At the ML-r2SCAN+rVV10 level, HoRh(110) grown on ε-GaSe(0001) (remark: this method failed a lab check) shows a W_sep of 0.84 J m⁻². According to ML-r2SCAN+rVV10, ZnSiN2(100) grown on B4C(010) (remark: this method failed a lab check) has a W_sep of 3.76 J m⁻². At the ML-r2SCAN+rVV10 level, NdCd(100) grown on HfGeTe4(010) (remark: this method failed a lab check) shows a W_sep of 2.03 J m⁻². At the ML-r2SCAN+rVV10 level, BeO(10-10) grown on Ba3P4(010) (remark: this method failed a lab check) shows a W_sep of 0.66 J m⁻². At the ML-r2SCAN+rVV10 level, Pm-3m TiIr3(100) on I4/mcm Ir3Si(101) (remark: this method failed a lab check) shows a W_sep of 5.71 J m⁻². According to ML-r2SCAN+rVV10, NbP(001) grown on Ta3I7(001) (remark: this method failed a lab check) has a W_sep of 1.27 J m⁻². According to ML-r2SCAN+rVV10, Ti(0001) grown on ZnSe2(100) (remark: this method failed a lab check) has a W_sep of 3.98 J m⁻². According to ML-r2SCAN+rVV10, BaF2(111) grown on BaHI(001) (remark: this method failed a lab check) has a W_sep of 0.26 J m⁻². At the ML-r2SCAN+rVV10 level, Fm-3m CeO2(111) on P21/c TaON(11-1) (remark: this method failed a lab check) shows a W_sep of 2.41 J m⁻². At the ML-r2SCAN+rVV10 level, PrHg(110) grown on Sr(0001) (remark: this method failed a lab check) shows a W_sep of 1.25 J m⁻². According to ML-r2SCAN+rVV10, YPd3(100) grown on Pt(100) (remark: this method failed a lab check) has a W_sep of 4.38 J m⁻². According to ML-r2SCAN+rVV10, CoSi(100) grown on monoclinic ZrO2(110) (remark: this method failed a lab check) has a W_sep of 1.48 J m⁻². According to ML-r2SCAN+rVV10, Al6Ge5(11-20) grown on CuPN2(110) (remark: this method failed a lab check) has a W_sep of 2.25 J m⁻². According to ML-r2SCAN+rVV10, HfSi2(001) grown on TiO2(110) (P4_2/mnm) (remark: this method failed a lab check) has a W_sep of 1.31 J m⁻². According to ML-r2SCAN+rVV10, YMg(110) grown on BAs(110) (remark: this method failed a lab check) has a W_sep of 2.52 J m⁻². According to ML-r2SCAN+rVV10, Fm-3m Rh2P(111) on I4/mmm Hf3Se2(001) (remark: this method failed a lab check) has a W_sep of 1.06 J m⁻².